Estimated by a model fitted to DFT

Task: estimate the ML-estimated HSE result for the (Ga(Mo)–Mg(Mo)) defect complex in 2H-MoS₂ (remark: shallow levels aren't counted).
Answer: (2-/3-) defect level above the top of the valence band 1.09 eV